Predictions of a model fitted to DFT (not simulated directly)

ML-rev-vdW-DF2 run on VTi4C4N [I4/m, tetragonal] finished: estimated VBM–CBM gap = 0.00 eV